| Formula | Symmetry | Case | Functional | Result |
|---|---|---|---|---|
| Ni$_4$In$_3$Zn$_3$Zr$_3$Th$_3$ | P4/mmm | - | ML-r2SCAN | absorption cross section per unit volume of a small sphere in water from 400 to 700 nm 14 μm²/μm³ |
| K2PHF6 | P1 | - | ML-r2SCAN shifted to the HSE06 gap | optical constant n at 589 nm 1.4 |
| Ti$_6$ScSb | P4/mmm | - | ML-r2SCAN | D$_{calc}$ 5.1 g/cm3 |
| ordered AlSb$_{0.75}$As$_{0.25}$ | I$\bar{4}$2m | at 300 K | ML-r2SCAN+rVV10 | lattice contribution to the thermal conductivity 40 W/m-K |
| Pd$_4$BaAg | F$\bar{4}$3m | - | ML-r2SCAN | average sound speed v$_{avg}$ 2.0 km/s |
| Mn$_3$O$_5$B | P2$_1$2$_1$2 | - | ML-r2SCAN+U shifted to the HSE06 gap | refractive index at 589 nm for light polarized along c 2.2 |
| Zn2Si2As3P | C2 | - | ML-r2SCAN | max. e31,f (clamped film) 0.14 C/m² |
| Ir$_4$Pt$_2$Sr$_3$ | C2/m | - | ML-r2SCAN+rVV10 | imaginary part of the dielectric function at 633 nm 19 |